* perovskite SmGaO3, (121)-oriented surface: ML-DFT-r2SCAN surface energy 1.39 J/m²
* N1 Rb1 Ti6 (R-3m, #166), (21-31)-oriented surface: ML-DFT-r2SCAN surface energy 1.06 J/m²
* La2 Mg3 Zn3 (R3m, #160), (11-20)-oriented surface: ML-DFT-r2SCAN surface energy 0.96 J/m²
* Ge3 Sc3 Zn2 (I4cm, #108), (110)-oriented surface: ML-DFT-r2SCAN surface energy 1.12 J/m²
* Ba2 Cl7 Sc1 (P42/m, #84), (101)-oriented surface: ML-DFT-r2SCAN surface energy 0.25 J/m²
* Ta5 Te10 Zr1 (Amm2, #38), (211)-oriented surface: ML-DFT-r2SCAN surface energy 0.59 J/m²
* Ge3 Ir5 (Pbam, #55), (110)-oriented surface: ML-DFT-r2SCAN surface energy 1.60 J/m²
* Zn2(NH2)F3 (C2), (110) surface: ML-DFT-r2SCAN surface energy 0.35 J/m²
* Se2 Si1 (I-4, #82), (101)-oriented surface: ML-DFT-r2SCAN surface energy 0.41 J/m²
* LaAlO3 (C2/c), (20-1) surface: ML-DFT-r2SCAN surface energy 1.17 J/m²
* Mn2 N1 Ni2 (I4/mmm, #139), (101)-oriented surface: ML-DFT-r2SCAN surface energy 1.79 J/m²
* Cd2 Fe1 Pd1 (Cmcm, #63), (010)-oriented surface: ML-DFT-r2SCAN surface energy 0.91 J/m²
* HfMoAs (P-62m), (20-21) surface: ML-DFT-r2SCAN surface energy 2.02 J/m²
* Cs2 La1 S4 Sc1 (P2/c, #13), (011)-oriented surface: ML-r²SCAN+rVV10 surface energy 0.49 J/m²
* Al2 Be1 Se4 (Pm, #6), (10-1)-oriented surface: ML-DFT-r2SCAN surface energy 0.41 J/m²
* Ga2 Mn1 O2 Ru3 Sn6 (R-3m, #166), (0001)-oriented surface: ML-DFT-r2SCAN surface energy 0.64 J/m²
* Au4 Cd1 Pm1 (F-43m, #216), (331)-oriented surface: ML-DFT-r2SCAN surface energy 1.04 J/m²
* Ge4 Pt4 Rb1 (I4/m, #87), (310)-oriented surface: ML-DFT-r2SCAN surface energy 0.78 J/m²
* Nb4 S8 Y1 (P63/mmc, #194), (21-30)-oriented surface: ML-r²SCAN+D4 surface energy 1.06 J/m²
* SmAuSb (Pnma), (100) surface: ML-DFT-r2SCAN surface energy 0.94 J/m²
* Ca3 In1 Sn3 (P-43n, #218), (110)-oriented surface: ML-r²SCAN+rVV10 surface energy 0.73 J/m²
* As3 Ge2 K8 Sb6 Si4 (C2/m, #12), (010)-oriented surface: ML-DFT-r2SCAN surface energy 0.32 J/m²
* Ag2 Ti1 (P6/mmm, #191), (11-20)-oriented surface: ML-DFT-r2SCAN surface energy 1.52 J/m²
* O4 Y3 (Fd-3m, #227), (100)-oriented surface: ML-DFT-r2SCAN surface energy 0.90 J/m²
* Al6 Ca1 Pd1 (P4/mmm, #123), (001)-oriented surface: ML-DFT-r2SCAN surface energy 1.18 J/m²
* Cu2 Fe2 Ga3 In3 Sr2 (Imma, #74), (011)-oriented surface: ML-DFT-r2SCAN surface energy 0.91 J/m²
* Ba2YAmO6 (R3m), (10-11) surface: ML-DFT-r2SCAN surface energy 1.06 J/m²
* Br6 La1 Mg1 Tl1 (P-31c, #163), (0001)-oriented surface: ML-r²SCAN+rVV10 surface energy 0.13 J/m²
* C5 Ge2 Se2 Ti2 Zr7 (Pmm2, #25), (001)-oriented surface: ML-DFT-r2SCAN surface energy 0.17 J/m²
* Ba1 Cd1 Se2 (P-4m2, #115), (001)-oriented surface: ML-r²SCAN+rVV10 surface energy 0.54 J/m²
* Co17 Sc2 (R-3m, #166), (0001)-oriented surface: ML-DFT-r2SCAN surface energy 2.28 J/m²
* CaAl2Ge2 (I4/mmm), (001) surface: ML-DFT-r2SCAN surface energy 0.61 J/m²